Machine-learning estimates, not calculations

## I4/mcm Ta5Si3(101) on I4/mcm Nb5Ge3(101)
ML-estimated r2SCAN+rVV10 results
work of separation: 5.48 J/m²

## ScB12(100)/Bi(01-12)
ML-estimated r2SCAN+rVV10 results
work of separation: 1.18 J/m²